ML-HSE06+SOC gives the junction between Hg0.125Mg0.875S and Si0.46875Ge0.53125, strained to Si0.75Ge0.25 (001) (remark: this method failed a lab check) a VBM of the first layer relative to the second layer of -2.07 eV.
ML-r²SCAN+U gives MnHgF6 (#58) a B0 of 32.5 GPa.
ML-DD-RSH-CAM gives Br vacancy in Ca2I3Br (P-3m1) (remark: further charges may be stable) a transition level ε(+1/0) measured from the VBM of 4.12 eV.
ML-r²SCAN+rVV10 gives Sc2Te3 (001) (Fddd) grown on AgAlTe2 (101) (I-42d) (remark: this method failed a lab check) a work of separation (WoS) of 0.48 J m⁻².
ML-HSE06+SOC predicts that the junction between InP0.875Sb0.125 and InAs0.625P0.375, strained to InP (001) (remark: this method failed a lab check) has a CBM of the second layer relative to the first layer of -0.21 eV.
ML-DFT (r2SCAN) predicts that a Lu3Si5/InAs (110) Schottky contact has an energy per unit interface area of 0.06 J m⁻².
ML-r²SCAN+rVV10 gives Ba2RhCu (#160) a shear modulus μ of 7.1 GPa.
ML-r²SCAN+rVV10 with HSE06 band edges gives P63/mmc Mg(10-11) on Pmc21 AlGaN2(110) [wurtzite (10-10)], fit 2 (remark: this method failed a lab check) a barrier height ΦBn of 1.90 eV.